Machine-learning estimates, not calculations

WS2(0001) covered by monoclinic MoO2(010) by ML-estimated r2SCAN+rVV10 (remark: this method failed a lab check: work of separation) -> work of separation 0.25 J/m^2
Ba2PCl(0001) covered by GaP(111)B by ML-estimated r2SCAN+rVV10 -> work of separation 0.41 J/m^2
Bi2O2Te(103) covered by Pt(110) by ML-estimated r2SCAN+rVV10 (remark: this method failed a lab check: work of separation) -> work of separation 2.2 J/m^2
Ti5Si4(100) covered by Sn(110) by ML-estimated r2SCAN+rVV10 -> work of separation 2.38 J/m^2
K(110)/TiSi-terminated Ti5Si3(10−11) stack by ML-estimated r2SCAN+rVV10 (remark: this method has passed no lab check, and failed one on pairs that react) -> work of separation 0.94 J/m^2
YMg(110) covered by LaRu2(111) by ML-estimated r2SCAN+rVV10 -> work of separation 2.14 J/m^2
ZrS(001) covered by TiAl3(001) by ML-estimated r2SCAN+rVV10 -> work of separation 1.47 J/m^2
BaGeO3(001) covered by La10Si8O3(10-10) by ML-estimated r2SCAN+rVV10 (remark: this method failed a lab check: work of separation) -> work of separation 1.34 J/m^2
Ba2PbO4(001) covered by Mg2Ge(110) by ML-estimated r2SCAN+rVV10 -> work of separation 1.76 J/m^2
P21/m TaS3(10-1) on R-3 Pd20Te7(11-20) by ML-estimated r2SCAN+rVV10 -> work of separation 0.72 J/m^2
ScSi(010) covered by YZn(110) by ML-estimated r2SCAN+rVV10 -> work of separation 2.03 J/m^2
KTaO3(110) covered by Zn(0001) by ML-estimated r2SCAN+rVV10 (remark: this method failed a lab check: work of separation) -> work of separation 0.7 J/m^2